Surrogate-model predictions

{"formula": "diamond-cubic germanium", "sg": "Fd-3m", "case": "Si(Ge)–Co(i) pair", "xc": "ML-estimated HSE06", "binding energy for (Si(Ge)-Co(i))^• formed from Si(Ge)^× + Co(i)^• (energy released on pairing) [eV]": 0.04}
{"formula": "2H-molybdenum disulfide", "sg": "P63/mmc", "case": "Ge(Mo)–In(Mo) pair", "xc": "ML-predicted HSE06", "binding energy for (Ge(Mo)-In(Mo))′′ formed from Ge(Mo)′ + In(Mo)′ (energy released on pairing) [eV]": -0.03}
{"formula": "zinc-blende gallium phosphide", "case": "Pd(i) migration, q=0", "xc": "surrogate r²SCAN", "migration barrier [eV]": 0.4}
{"formula": "Si", "sg": "Fd-3m", "case": "Co migration by the interstitial mechanism, diamond-cubic, charge +2", "xc": "surrogate r²SCAN", "migration barrier [eV]": 0.54}
{"formula": "LaAlO3", "sg": "R-3c", "case": "Si migration by the interstitial mechanism, rhombohedral, charge +4", "xc": "ML-r²SCAN", "migration barrier [eV]": 2.19}
{"formula": "SnO2", "sg": "P42/mnm", "case": "Pd migration by the interstitial mechanism, rutile, charge +4", "xc": "ML-estimated r²SCAN", "migration barrier [eV]": 1.64}
{"formula": "cubic Sc2O3", "sg": "Ia-3", "case": "Si on Sc's site next to interstitial Cu", "xc": "ML-HSE06", "remark": "shallow levels aren't counted", "transition level (0/2-) above E_v [eV]": 5.31}
{"formula": "wurtzite aluminum nitride", "sg": "P63mc", "case": "K(Al)–Zn(Al) pair", "xc": "ML-predicted HSE06", "binding energy for neutral defects (energy released on pairing) [eV]": 0.82}